Learned estimates of DFT results for real and hypothetical materials (not calculations).

1. inverse spinel nickel aluminum oxide in P4₁22, tetragonal: ML-r2SCAN+U widest phonon gap 8 cm-1